Estimates, from a fitted model

Columns: ML-estimated direct energy gap [eV]; ML-estimated Debye temperature θ_D [K]; ML-estimated thermal conductivity [W/(m K)]; ML-estimated enthalpy of formation ΔH_f [eV atom⁻¹]
Fe0.5Al1.5O3: 3.3 819 9.5 -3.00
Ag7O4: 1.3 156 2.65 -0.11
K2Na2GeSe4: 2.7 179 0.75 -1.12
Co(GeP)3: 1.0 467 5.4 -0.25
orthorhombic SrZrO1.43Se1.57 (space group Pnma, no. 62): 2.0 303 2.20 -2.74
monoclinic RuSi3P3 (space group Cm, no. 8): 1.8 582 11.5 -0.49
Cd2Os2S7: 0.67 267 3.55 -0.46
Cs4BaZn6SeS8: 3.6 218 0.62 -1.33
Sr0.6Ba0.4ZrN2: 1.8 406 3.34 -1.52
ErNa3S3O12: 7.7 380 1.53 -2.20
Al2CrFeAs4: 0.8 335 3.87 -0.37
hexagonal Zr0.67S2W0.33 (space group P63/mmc, no. 194): 0.9 254 8.2 -1.38
Sr0.08Ca0.92B6: 0.9 838 24.3 -0.44
BaGeN2: 3.8 344 5.9 -0.75
AgLaI4: 3.0 119 0.422 -1.26
Sr3CaTi2SO11: 4.1 473 1.75 -3.11
ErCl4: 5.5 166 1.74 -2.20
Cs2AgBiBr4.93I1.07: 2.5 132 0.315 -1.21
MoRe0.01S1.99: 1.8 307 81 -0.99
SrSbO3: 3.1 412 2.10 -2.32
cubic Zn3PN (space group Pm-3m, no. 221): 1.4 396 4.43 -0.20
CaHfSi2O7: 7.1 547 3.97 -3.45
Cs1.98K0.02SiF6: 10.1 171 1.15 -3.39
Tl0.9In0.79Sn0.21Se2: 1.7 147 0.389 -0.54